Estimates, from a fitted model

# ML-estimated band gap energy [eV]; ML-estimated average atomic volume [Å³]; ML-estimated coefficient of thermal conductivity [W/(m K)]; ML-estimated formation enthalpy [eV atom⁻¹]
Pb$_{0.99}$Mn$_{0.01}$Se | 0.25, 28.7, 1.72, -0.50
Sr3Se3ClO7.75Ga0.25 | 4.41, 16.71, 1.40, -2.11
AsClO | 4.19, 21.5, 2.03, -1.09
YSCl | 3.83, 26.2, 3.23, -2.52
La0.14Ti1.86O2.28N0.66 | 0.32, 10.66, 3.42, -2.89
GaIn$_{4}$SbS$_{9}$ | 2.15, 23.6, 0.82, -0.67
Ba$_{0.92}$Sr$_{1.08}$ZnMoO$_{6}$ | 2.71, 12.89, 2.14, -2.60
cubic Cs$_{2}$AgBi$_{0.35}$Sb$_{0.65}$Br$_{6}$ (Fm$\bar{3}$m, cubic) | 2.13, 35.9, 0.344, -1.24
NaGaW2O8 | 4.06, 12.13, 2.42, -2.23
I41/amd CeAs1.2V0.8GdO8 | 2.99, 13.84, 4.43, -2.84
Bi$_{5}$Mg$_{4}$CsTe$_{12}$ | 0.48, 33.0, 0.63, -0.54
BaTa$_{0.08}$V$_{1.92}$SeO$_{8}$ | 2.42, 14.75, 1.61, -2.28
In$_{0.23}$Ga$_{0.77}$P | 2.23, 21.4, 20.0, -0.48
In$_{0.6}$Ga$_{0.6}$As$_{0.4}$P$_{0.4}$ | 0.69, 23.1, 2.33, -0.29
Bi$_{2}$O$_{0.02}$Se$_{2.98}$ | 0.30, 28.3, 1.13, -0.29
Ge3Bi2S6 | 1.09, 23.9, 0.96, -0.40